* Ir(001) on Ca-ended CaSnO3(010) (orthorhombic perovskite structure): ML-r2SCAN+rVV10 (remark: this method failed a lab check) interfacial work of separation 1.37 J/m2
* Al₂Ca₃Ge₃O₁₂ (P2₁/c), O vacancy, in the growth that favours it most: ML-r2SCAN with HSE06 band edges (remark: further charges may be stable) formation energy (EF = Eg/2) 1.03 eV
* SnGeSO (C2/m): ML-r2SCAN+rVV10 (remark: without LO-TO splitting) ω_max(Γ) 548 cm-1
* fluorite-type mercury(II) fluoride: ML-r2SCAN ε(0) 10.8